crystal; symmetry; functional; theoretical minimum κL [W/m-K]
hexagonal Sr3AsS4Cl; P63mc, No. 186; ML-DFT-r2SCAN; 0.551
C14H24CuKN2O6P2; P-1; ML-r²SCAN+rVV10; 0.96